ML-r²SCAN gives Bi13Ru4Nd3 (Pm-3n, no. 223) a formation energy of -0.29 eV/atom.
ML-r²SCAN gives a film of V2Ga5 on In2AsP(110) an interfacial energy of 1.04 J m⁻².
ML-r²SCAN+rVV10 predicts that a neutral H vacancy in C12H18N4 (P21/c) (H-rich) has a formation energy E_f of 1.58 eV.
ML-RPBE predicts that the (0001) surface of Rh3Ti (P63/mmc, no. 194) has a DFT (RPBE) adsorption energy for H* of -0.65 eV.
ML-r²SCAN predicts that a neutral vacant antimony site in Ni5Mg2Sb4 (Pbam, no. 55) (under antimony-rich conditions) has a formation energy E_f of 1.58 eV.
ML-r²SCAN predicts that amorphous Si46Hf38Ge16 oxide (remark: a learned potential made the glass) has an εs of 7.9.
ML-r²SCAN+rVV10 gives P63/mmc GaSe(0001) covered by R-3m Bi2Se3(0001) (remark: this method failed a lab check) an ideal work of separation (W_sep) of 0.24 J m⁻².
ML-r²SCAN+rVV10 with HSE06 band edges gives a lithium-for-cadmium substitution in BeCd4Se5 (I-4, no. 82) (remark: further charges may be stable) an acceptor level (0/-1) above Ev of 0.15 eV.